formula	theory	remark	electron Schottky barrier [eV]
Pnma Cr3C2(001) on R-3 Zn2SiO4(11-20)	ML-r2SCAN+rVV10 with HSE06 band edges	this method failed a lab check	1.41
NbIr(101)/silicon(100)	ML-r2SCAN+rVV10 with HSE06 band edges	this method failed a lab check	0.59
Fm-3m Ir2P(111) on Pnma Ca2Si(100)	ML-r2SCAN+rVV10 with HSE06 band edges	this method failed a lab check	0.40
CaAg(010)/Mg₄Ta₂O₉(0001)	ML-r2SCAN+rVV10 with HSE06 band edges	this method failed a lab check	0.57
tungsten disilicide (001)/CZTSe(001), lattice match 3	ML-r2SCAN+rVV10 with HSE06 band edges	this method failed a lab check	0.07
P6/mmm YB2(10-11) on I-42m Cu2HgGeS4(110)	ML-r2SCAN+rVV10 with HSE06 band edges	this method failed a lab check	0.31
silver subfluoride (01-11)/aluminum arsenide (110)	ML-r2SCAN+rVV10 with HSE06 band edges	this method failed a lab check	1.25
ditantalum nitride (0001)/Ba₄Ta₂O₉(10-10), lattice match 2	ML-r2SCAN+rVV10 with HSE06 band edges	this method failed a lab check	2.14
titanium(III) oxide (0001)/tungsten disulfide (0001)	ML-r2SCAN+rVV10 with HSE06 band edges	this method failed a lab check	0.39
P-6m2 WN(10-10) on P63/mmc WSe2(0001)	ML-r2SCAN+rVV10 with HSE06 band edges	this method failed a lab check	1.14
lutetium(0001)/Ba₃In₂O₆(001)	ML-r2SCAN+rVV10 with HSE06 band edges	this method failed a lab check	-0.41
Co₂FeSi(110)/boron arsenide (110)	ML-r2SCAN+rVV10 with HSE06 band edges	this method failed a lab check	1.21
Pm-3n Mo3Ge(100) on I41/a NbO2(101)	ML-r2SCAN+rVV10 with HSE06 band edges	this method failed a lab check	0.43
platinum(111)/HgCdO₂(100)	ML-r2SCAN+rVV10 with HSE06 band edges	this method failed a lab check	0.37
VTc(111)/lithium zinc nitride (110)	ML-r2SCAN+rVV10 with HSE06 band edges	this method failed a lab check	0.21
Sb₂Te(0001)/rhombohedral lanthanum aluminate (10-11), lattice match 4	ML-r2SCAN+rVV10 with HSE06 band edges	this method failed a lab check	2.08
LaNi₂(111)/barium peroxide (001)	ML-r2SCAN+rVV10 with HSE06 band edges	this method failed a lab check	0.82
LaGa₂(10-12)/barium metasilicate (001)	ML-r2SCAN+rVV10 with HSE06 band edges	this method failed a lab check	1.23
TiTc(100)/iron disilicide (010)	ML-r2SCAN+rVV10 with HSE06 band edges	this method failed a lab check	1.03
indium(101)/barium hydride iodide (001)	ML-r2SCAN+rVV10 with HSE06 band edges	this method failed a lab check	1.32
Pm-3m VRh3(111) on Fm-3m K2Te(111)	ML-r2SCAN+rVV10 with HSE06 band edges	this method failed a lab check	0.16
P-6m2 MoP(10-10) on P63/mmc MoSe2(0001)	ML-r2SCAN+rVV10 with HSE06 band edges	this method failed a lab check	1.02
PtCoO₂(0001)/tellurium trioxide (11-20), lattice match 2	ML-r2SCAN+rVV10 with HSE06 band edges	this method failed a lab check	0.12
P4/mmm MnGa(001) on Pa-3 RuS2(100)	ML-r2SCAN+rVV10 with HSE06 band edges	this method failed a lab check	0.12